crystal & functional & remark & E$_v$(first layer) - E$_v$(second layer) [eV] \\
\hline
In0.5Ga0.5As/In0.4375Al0.5Ga0.0625As0.75Sb0.25 on In0.375Ga0.625As(001) & ML-HSE06 + spin-orbit coupling & this method failed a lab check & -0.11 \\
GaAsSb (Sb content 81.25%)/InGaAs (In content 75%) heterojunction, (001) orientation, at the in-plane lattice constant of Zn$_{0.125}$Cd$_{0.875}$Se & ML-HSE06 + spin-orbit coupling & this method failed a lab check & 0.51 \\
Zn$_{0.3125}$Mg$_{0.6875}$S$_{0.0625}$Te$_{0.9375}$/HgMgTe (Hg content 50%) heterojunction, (001) orientation, at the in-plane lattice constant of CdTe & ML-HSE06 + spin-orbit coupling & this method failed a lab check & -0.30 \\
SiGe (Ge content 90.625%)/ZnS$_{0.6875}$Se$_{0.125}$Te$_{0.1875}$ heterojunction, (001) orientation, at the in-plane lattice constant of Si & ML-HSE06 + spin-orbit coupling & this method failed a lab check & 1.43 \\
Ge/Cd$_{0.0625}$Mg$_{0.9375}$S$_{0.6875}$Se$_{0.3125}$ heterojunction, (001) orientation, at the in-plane lattice constant of GaAs & ML-HSE06 + spin-orbit coupling & this method failed a lab check & 2.43 \\
AlGaAs (Al content 56.25%)/GaAsP (P content 81.25%) heterojunction, (110) orientation, at the in-plane lattice constant of Ge & ML-HSE06 + spin-orbit coupling & this method failed a lab check & -0.07 \\
InP/AlAs heterojunction, (001) orientation, at the in-plane lattice constant of In$_{0.4375}$Ga$_{0.5625}$As & ML-HSE06 + spin-orbit coupling & this method failed a lab check & -0.01 \\
HgCdTe (Hg content 68.75%)/Hg$_{0.5}$Zn$_{0.0625}$Mg$_{0.4375}$Te heterojunction, (110) orientation, at the in-plane lattice constant of CdTe & ML-HSE06 + spin-orbit coupling & this method failed a lab check & 0.36 \\
AlP/AlGaP (Al content 12.5%) heterojunction, (110) orientation, at the in-plane lattice constant of Ge & ML-HSE06 + spin-orbit coupling & this method failed a lab check & -0.53 \\
Al$_{0.6875}$Ga$_{0.3125}$As$_{0.875}$P$_{0.125}$/In$_{0.0625}$Al$_{0.625}$Ga$_{0.3125}$As heterojunction, (001) orientation, at the in-plane lattice constant of GaAs & ML-HSE06 + spin-orbit coupling & this method failed a lab check & -0.12 \\
GaP/SiGe (Ge content 65.625%) heterojunction, (001) orientation, at the in-plane lattice constant of Si$_{0.5}$Ge$_{0.5}$ & ML-HSE06 + spin-orbit coupling & this method failed a lab check & -0.62 \\
Al0.6875Ga0.3125As0.3125Sb0.6875/In0.3125Al0.5625Ga0.125P on GaAs0.375P0.625(001) & ML-HSE06 + spin-orbit coupling & this method failed a lab check & 1.47 \\